Surrogate-model predictions

orthorhombic ScSi(010) on a cubic LaZn(100) substrate by ML-predicted r²SCAN+rVV10 → work of separation 2.08 J/m²